Compound; Symmetry; Case; Method; Enthalpy of solution from the pure element [eV]
Pt; P4132; dilute Al solute; ML-DFT (r2SCAN); -2.95